Estimates for ideal, clean interfaces

1. VRh₃(110)/Nb₅Ge₃(211): estimated r2SCAN+rVV10 work of separation 4.4 J/m²
2. LaMg₂(110)/Na(100): estimated r2SCAN+rVV10 work of separation 0.86 J/m²
3. Co₂Si(100)/AlAs(100): estimated r2SCAN+rVV10 (remark: this method failed a lab check: work of separation) work of separation 3.21 J/m²
4. Na(111)/Pd(110): estimated r2SCAN+rVV10 work of separation 2.15 J/m²